Machine-learning estimates, not calculations

orthorhombic Ca3VN3(001) deposited on rhombohedral NaNO3(0001) was studied in ML-predicted r2SCAN+rVV10, where its work of separation equals 1.4 J/m².
orthorhombic Ru5Si3(100) deposited on cubic YP(100) was studied in ML-predicted r2SCAN+rVV10, where its work of separation equals 2.5 J/m².
Pm-3m HfRu(110) on Fm-3m ScN(100) was studied in ML-predicted r2SCAN+rVV10 (remark: this method failed a lab check: work of separation), where its work of separation equals 2.2 J/m².
Within ML-predicted r2SCAN+rVV10, hexagonal Ta2GaC(0001) deposited on cubic NdPt2(100) is found to have a work of separation of 4.1 J/m².
cubic GaN(110) deposited on tetragonal AgInTe2(110) was studied in ML-predicted r2SCAN+rVV10, where its work of separation equals 1 J/m².
orthorhombic Cr3C(001) deposited on cubic NbC(100) was studied in ML-predicted r2SCAN+rVV10, where its work of separation equals 4.1 J/m².
rhombohedral Y2C(10-14) deposited on cubic CsAu(110) was studied in ML-predicted r2SCAN+rVV10 (remark: this method failed a lab check: work of separation), where its work of separation equals 1.1 J/m².
Within ML-predicted r2SCAN+rVV10, cubic LaB6(111) deposited on orthorhombic Ge2ON2(100) (remark: this method failed a lab check: work of separation) is found to have a work of separation of 2.3 J/m².
Fd-3m NdPt2(110) on I4/m Nb5Se4(100) was studied in ML-predicted r2SCAN+rVV10, where its work of separation equals 1.4 J/m².
Within ML-predicted r2SCAN+rVV10, orthorhombic Pt2Ge3(100) deposited on orthorhombic Mo2C(101) is found to have a work of separation of 3.9 J/m².
I4/mmm MoSi2(101) on Cmcm Hf3AlN(010) was studied in ML-predicted r2SCAN+rVV10, where its work of separation equals 4.8 J/m².
Within ML-predicted r2SCAN+rVV10, cubic PtIn2(111) deposited on hexagonal Na3Sb(0001) (remark: this method failed a lab check: work of separation) is found to have a work of separation of 0.8 J/m².